Machine-learning estimates, not calculations

Compound  Functional  Remark  Result
P63/mmc Ti2InN(0001) on Pnma Pd3B(010)  estimated r²SCAN+rVV10  -  work of separation (WoS) 4.41 J/m^2
PtSi(101)/CuGaSe2(110)  estimated r²SCAN+rVV10  this method failed a lab check: work of separation  work of separation (WoS) 1.26 J/m^2
Sn(100) on C(111) (diamond structure)  estimated r²SCAN+rVV10  this method failed its lab check  interfacial cleavage energy 0.48 J/m^2
CoPt(101)/β-W(111)  estimated r²SCAN+rVV10  -  work of separation (WoS) 4.97 J/m^2
VNi3(112)/Ca2AsI(0001)  estimated r²SCAN+rVV10  this method failed a lab check: work of separation  work of separation (WoS) 0.66 J/m^2
I4/mmm NbPd3(112) on R-3c InF3(01-12)  estimated r²SCAN+rVV10  this method failed a lab check: work of separation  work of separation (WoS) 1.72 J/m^2
LaCuO2(01-12)/Cu3AsS4(110)  estimated r²SCAN+rVV10  -  work of separation (WoS) 0.55 J/m^2
SiO2(100) (P41212)/hexagonal CdS(11-20)  estimated r²SCAN+rVV10  -  work of separation (WoS) 1.25 J/m^2
Zr5Al3C(10-10)/ZrRu(110)  estimated r²SCAN+rVV10  -  work of separation (WoS) 4.26 J/m^2
Y(0001) on TiB(101) (FeB structure)  estimated r²SCAN+rVV10  this method has passed no lab check, and failed one on pairs that react  interfacial cleavage energy 3.28 J/m^2
P4/nmm InBi(102) on Pm-3m ZrIr3(111)  estimated r²SCAN+rVV10  -  work of separation (WoS) 2.47 J/m^2
BeO(11-20)/CdP2(010)  estimated r²SCAN+rVV10  -  work of separation (WoS) 0.29 J/m^2
AlNbO4(001)/Ba2Bi2O5(100)  estimated r²SCAN+rVV10  -  work of separation (WoS) 0.74 J/m^2
IrO2(101)/Ta2GaC(0001)  estimated r²SCAN+rVV10  -  work of separation (WoS) 5.8 J/m^2
LuN(100)/PbBr2(100)  estimated r²SCAN+rVV10  -  work of separation (WoS) 0.5 J/m^2
In(110)/SrBi2O4(100)  estimated r²SCAN+rVV10  this method failed a lab check: work of separation  work of separation (WoS) 0.33 J/m^2